# Values estimated by a neural network for real and hypothetical materials

With ML-r²SCAN+rVV10, we obtain for a (001) slab of Ba$_8$Rh$_2$Pt (space group C2/m) a specific surface energy of 0.30 J/m2.